Machine-learning estimates for known or invented materials (not first-principles results)

Crystal & Space group & Case & Functional & Remark & Result \\
\hline
CaGe(CO$_{3}$)$_{2}$ & R$\bar{3}$ & Ca–Ge exchange defect, charge: 0 & ML-r2SCAN+U & - & swap energy ΔE$_{swap}$ for two nearby atoms 0.01 eV \\
Yb$_{3}$Si$_{5}$ on diamond(001) & - & - & ML-r2SCAN with HSE06 band edges & this method failed a lab check & n-type barrier height 4.47 eV \\
Sc$_{3}$Ti$_{10}$In$_{6}$N$_{7}$(021) slab & Cmmm & - & ML-r2SCAN meta-GGA & - & surface energy γ 1.44 J/m2 \\
film of Rh(111) on spinel-structured MgAl$_{2}$O$_{4}$(001) & - & - & ML-r2SCAN+rVV10 & this method failed a lab check & interfacial cleavage energy 0.99 J/m2 \\
Sc$_{2}$O$_{3}$(110) contacted by V$_{6}$Si$_{5}$(010) & - & - & ML-r2SCAN+rVV10 with HSE06 band edges & this method failed a lab check & n-type barrier height 1.61 eV \\
ZnAlAsSe & R3m & substitutional Si on the Al site (SiAl), in the growth that favours it most & ML-r2SCAN with HSE06 band edges & further charges may be stable & formation energy with the Fermi level at midgap 0.42 eV \\
GaAl$_{3}$N$_{4}$ & Cm & substitutional Sc on the Al site (ScAl) & ML-r2SCAN with HSE06 band edges & further charges may be stable & ε(0/-1) − E$_{v}$ 5.22 eV \\
Si$_{0.296}$N$_{0.704}$:H glass (46 at.% H, density 2.188 g/cm³) & - & - & ML-r2SCAN+rVV10 & a learned potential made the glass & Young's modulus 98 GPa \\
Lu2PtAg & Fm-3m & (331) surface & ML-r2SCAN+rVV10 & - & workfunction 3.49 eV \\
Mo$_{3}$Si on AlGaSb$_{2}$(110) & - & - & ML-r2SCAN with HSE06 band edges & this method failed a lab check & n-type barrier height 0.39 eV \\
Zr$_{3}$Ni$_{2}$Mo$_{6}$N$_{13}$(0001) slab & P$\bar{6}$m2 & - & ML-r2SCAN meta-GGA & - & ΔE_H* (r2SCAN) -0.89 eV \\
Rb3SmSb2 & Cmce & Sb self-interstitial (Sb_i) & ML-r2SCAN+rVV10 with HSE06 band edges & further charges may be stable; 4f levels left out & ε(+1/0) − E$_{v}$ 0.39 eV \\
Rb$_{2}$Al(OH)$_{4}$F & P4/nmm & - & ML-r2SCAN meta-GGA & without LO-TO splitting & top zone-centre optical mode 3633 cm^-1 \\
In$_{8}$Al$_{23}$IrO$_{48}$ & P1 & - & ML-G0W0 with spin-orbit coupling & - & estimated electronic band gap 3.62 eV \\
GaAs$_{0.8125}$Sb$_{0.1875}$–In$_{0.125}$Ga$_{0.875}$P$_{0.8125}$Sb$_{0.1875}$ heterointerface, (001) orientation, at the in-plane lattice constant of GaAs & - & - & ML-HSE06 + SOC & this method failed a lab check & conduction-band offset (second layer minus the first layer) 0.30 eV \\
Sc32Ge8Pd21W3 & Cmm2 & - & ML-r2SCAN meta-GGA & - & intraband plasma frequency 2.09 eV \\
BaCa$_{2}$ZnF$_{8}$ & P$\bar{1}$ & - & ML-r2SCAN meta-GGA & - & E$_{f}$ -3.71 eV per atom \\
LuTaO$_{4}$(010)/CsPbF$_{3}$(110) heterojunction & - & - & ML-r2SCAN+rVV10 with HSE06 band edges & - & valence-band offset (film minus the substrate) -2.41 eV \\
1L phosphorene on a TiSe$_{2}$ electrode & - & - & ML-r2SCAN+rVV10 & - & energy per unit area to separate the interface into unrelaxed slabs 0.29 J/m2 \\
ScRu$_{8}$Si$_{7}$ & Pm$\bar{3}$m & - & ML-r2SCAN meta-GGA & - & bulk modulus B$_{0}$ 266 GPa \\
K$_{4}$Sn$_{2}$TeS$_{5}$ & P2$_{1}$/c & temperature: 300 & ML-r2SCAN+rVV10 & - & isotope-pure κ$_{ph}$ at T = 300 K, averaged over directions (BTE, r2SCAN) 0.38 W/mK \\
Pd$_{3}$Pb on CdTe(001) & - & - & ML-r2SCAN with HSE06 band edges & this method failed a lab check & n-type barrier height 0.38 eV \\
TiSnO$_{4}$ & I4$_{1}$md & substitutional Al on the Ti site (AlTi) & ML-HSE06 hybrid DFT & further charges may be stable & ε(0/-1) − E$_{v}$ 0.41 eV \\
Sc$_{2}$PdAl$_{8}$ & P4/mmm & neutral Sc vacancy (VSc), Sc-rich & ML-DFT-LDA & - & formation enthalpy 2.38 eV \\
As-Te-Se glass (28 at.% Te and 17 at.% Se, balance As) & - & - & ML-r2SCAN meta-GGA & a learned potential made the glass & dielectric constant κ (static) 18.4 \\
Na$_{4}$Nb$_{4}$O$_{13}$ & F$\bar{4}$3m & neutral O vacancy (VO), O-rich & ML-r2SCAN+rVV10 & - & formation enthalpy -0.39 eV \\
lanthanum yttrium silicon oxide glass (Y/(La+Y+Si) = 0.24, Si/(La+Y+Si) = 0.16) & - & - & ML-HSE06 hybrid DFT & a learned potential made the glass & estimated bandgap with tail states 5.07 eV \\
amorphous As9Sb8Si9Se74 & - & - & ML-r2SCAN+D3 & a learned potential made the glass & formation energy -0.11 eV per atom \\
Li$_{2}$BaSiS$_{4}$ & Cm & - & ML-r2SCAN meta-GGA & - & effective mass of electrons 0.60 m0 \\
lanthanum zirconium hafnium oxide glass (Zr/(La+Zr+Hf) = 0.28, Hf/(La+Zr+Hf) = 0.18) & - & - & ML-r2SCAN with HSE06's shift & a learned potential made the glass; this method failed a lab check & estimated Tauc gap 5.24 eV \\
amorphous Ga64Zn31Hf5 oxide & - & - & ML-r2SCAN meta-GGA & a learned potential made the glass & dielectric constant κ (static) 12.3 \\
TiMo$_{3}$B$_{4}$ & Amm2 & - & ML-r2SCAN meta-GGA & - & room-temperature resistivity 16.1 μΩ-cm \\